Machine-learning estimates, not calculations

Q: What does ML-HSE06 give for N on the O site beside B substituting for Al in theta-Al2O3?
A: The charge-conserving binding energy for B_Al(+1) + N_O(+2) → B_Al–N_O(+3) is 1.81 eV.

Task: estimate the surrogate HSE06 result for S replacing a Ge atom beside Ga replacing a Ge atom in zinc-blende SiGe (an ordered alloy).
Answer: energy gain upon Ga_Ge(-1) + S_Ge(+1) → Ga_Ge–S_Ge(0) 0.43 eV

Q: What does estimated HSE06 give for the Al_Zn-N_O pair in zincite (ZnO)?
A: The Fermi-level-dependent binding energy at the valence band's top is -1.44 eV.

Task: estimate the estimated HSE06 result for the Ca_Hf-Sc_Hf pair in polar orthorhombic HfO2.
Answer: energy lowering upon pairing, Ca_Hf(-2) + Sc_Hf(-1) → Ca_Hf–Sc_Hf(-3) -0.28 eV

Task: estimate the surrogate HSE06 result for the Cl_As-Cu_Ga complex in zinc-blende GaAs.
Answer: binding energy for E_F pinned at the conduction band's bottom 1.12 eV

Q: What does ML-estimated HSE06 give for the Zr_In-In_i pair in bixbyite In2O3?
A: The binding energy (positive if they attract) (Fermi level at mid-gap) is -0.96 eV.

Q: What does estimated HSE06 give for the nearest-neighbour configuration of an extra N atom between lattice sites and interstitial Li in wurtzite GaN?
A: The binding energy (positive if they attract) (between neutral defects) is 2 eV.

Q: What does surrogate HSE06 give for F on O's site next to Te on O's site in α-quartz SiO2?
A: The energy released by the reaction F_O(+1) + Te_O(+1) → F_O–Te_O(+2) is -0.09 eV.

Task: estimate the ML-predicted HSE06 result for the nearest-neighbour configuration of In on the Ga sublattice and a single Cl interstitial in β-Ga2O3.
Answer: binding energy, neutral complex from neutral partners 0.13 eV

Q: What does ML-estimated HSE06 give for interstitial Ni beside interstitial Cl in zinc-blende InP?
A: The energy gain upon Cl_i(+1) + Ni_i(0) → Cl_i–Ni_i(+1) is 0.39 eV.

Task: estimate the surrogate HSE06 result for Ga on Al's site next to interstitial Cl in wurtzite AlN.
Answer: fixed-charge binding energy for Ga_Al(0) + Cl_i(-1) → Ga_Al–Cl_i(-1) 0.23 eV

Q: What does estimated HSE06 give for Te in place of one N atom next to an extra, interstitial K atom in β-Si3N4?
A: The neutral complex dissociation energy is 2.51 eV.